Surrogate-model predictions for real and hypothetical materials (not first-principles results):

Calculations on Ag1 Cs1 Te1 [#2] with ML-r²SCAN yield a lattice contribution to the thermal conductivity at 300 K (directional average, single isotope per element, r2SCAN + BTE) of 0.35 W/(m·K).
With ML-RPBE, we obtain for In1 Ni2 W2(015) surface [#71] a ΔE_N (RPBE) of -1.21 eV.
With ML-r2SCAN+rVV10 with HSE06 band edges, we obtain for a hexagonal La (0001) contact on AlInAs2 (100) [zincblende (110)] (remark: this method failed a lab check) a ΦBn of 0.46 eV.
With ML-r²SCAN, we obtain for Ga29 Nb6(01-1) surface [#2] a ΔE_ads(NH3) at the r²SCAN level of -1.06 eV.
With ML-QSGW, we obtain for As2 Ca1 Cd1 Ge1 P2 [#2] a predicted energy gap of 1.37 eV.
Calculations on a TiSi2 (021) (Cmcm) contact on Y3Al5O12 (100) with ML-r2SCAN+rVV10 with HSE06 band edges (remark: this method failed a lab check) yield a ΦBn of 1.88 eV.
With ML-r2SCAN+rVV10, we obtain for Co6 Fe6 La2 P7(10-18) surface [#164] an electron work function of 3.92 eV.
Calculations on Cd1 F1 Sb1 Sr1(101) surface [#34] (from the bulk band edges) with ML-r2SCAN+rVV10 yield an ionisation energy of 3.73 eV.
Calculations on As2 Mg1 O6 [#162] (evaluated at temperature T = 300 K) with ML-r2SCAN+U yield a κL (isotopically pure) of 19.9 W/(m·K).
With ML-r²SCAN, we obtain for YBe2B4O8(BO3) [Pna21] a bulk elastic modulus of 175 GPa.
With ML-r²SCAN, we obtain for a-Nb74Ca26 (remark: a learned potential made the glass) a material density of 5.44 g/cm3.
Calculations on non-crystalline 52WO3·25TeO2·23PbO with ML-r2SCAN+rVV10 (remark: a learned potential made the glass) yield a material density of 6.65 g/cm3.